Predictions of a model fitted to DFT.

ML-r²SCAN run on Y2Pt9Ga (P4/mmm) finished: plasma frequency = 3.75 eV
ML-r²SCAN run on Ba2RhCuSn4 (Pm) finished: plasma frequency = 3.61 eV
ML-r²SCAN run on AcCd2GaGe4Pt (P4mm) finished: plasma frequency = 4.09 eV
ML-r²SCAN run on Hf6Mg2ZrCo3Rh6 (P4/mmm) finished: plasma frequency = 3.27 eV
ML-r²SCAN run on NaFeUS3 (Cmcm) finished: plasma frequency = 1.53 eV
ML-r²SCAN run on Ti6Mn3Co2 (P6_3/mmc) finished: plasma frequency = 1.72 eV
ML-r²SCAN run on La2Ir4ZnSn3 (P-4m2) finished: plasma frequency = 3.43 eV
ML-r²SCAN run on Ti2Co2Ir2TaIn (P-4m2) finished: plasma frequency = 2.55 eV
ML-r²SCAN run on RhZrSi2 (Amm2) finished: plasma frequency = 3.88 eV
ML-r²SCAN run on Ti5Rh4Ga (P4/mmm) finished: plasma frequency = 3.83 eV
ML-r²SCAN run on Ta3Mo4W2 (P-3m1) finished: plasma frequency = 6.39 eV
ML-r²SCAN run on Li2Al6Fe3Ni2Rh8 (R-3m) finished: plasma frequency = 3.77 eV
ML-r²SCAN run on Hf2WFe5B2 (P4/mbm) finished: plasma frequency = 1.81 eV
ML-r²SCAN run on Ce3ZrNi4Ge6As6 (I4/mmm) finished: plasma frequency = 2.72 eV
ML-r²SCAN run on Hf2SC (C2/c) finished: plasma frequency = 3.86 eV
ML-r²SCAN run on Ni3Ag2Ga7 (R-3m) finished: plasma frequency = 5.65 eV
ML-r²SCAN run on WZr3Ir2 (Pmc21) finished: plasma frequency = 3.18 eV
ML-r²SCAN run on Y2CuAu3Ga4 (Pmmn) finished: plasma frequency = 5.05 eV
ML-r²SCAN run on Zr3Ga4Ag12Ir4 (Pm) finished: plasma frequency = 3.26 eV
ML-r²SCAN run on W28Tc4Si7 (P4mm) finished: plasma frequency = 3.75 eV
ML-r²SCAN run on HfSc2V3Cu6Rh12 (P4/mmm) finished: plasma frequency = 3.05 eV
ML-r²SCAN run on Hf5Ir4In (P1) finished: plasma frequency = 2.49 eV
ML-r²SCAN run on ZrSc3Zn4Ni8P8 (P6_3/mmc) finished: plasma frequency = 2.45 eV
ML-r²SCAN run on Co8Ge2B3 (Pmmn) finished: plasma frequency = 2.08 eV